These calculated values have been blurred a little, so none is exact

{"compound": "α-Al2O3", "space_group": "R-3c, #167", "system": "complex formed by a Cl atom occupying an O lattice site and a N atom occupying an O lattice site (ClO–NO)", "method": "approximate HSE06", "charge-state transition level (+/0) referenced to the VBM [eV]": 2.24}
{"compound": "β-Ga2O3", "system": "interstitial Sb diffusion, q=+5", "method": "approximate HSE06", "remark": "r2SCAN's barrier changed by +0.42 eV from the smaller supercell to the larger, so it may not be converged in the cell's size; In r2SCAN a form with the displaced host atom further from the guest, or the host further rearranged, lies up to 0.7 eV below the lowest compact form; The r2SCAN search in 90 sites also met a path whose top is at only about 1.3 eV", "energy barrier for migration along [0 0 1] [eV]": 2.07}